Predictions of a model fitted to DFT for real and hypothetical materials (not first-principles results)

formula  space group  method  adsorption energy E_ads of H at the r2SCAN level [eV]
(11-20) Al2IrO5 surface  P-3m1  ML-r2SCAN  -1.32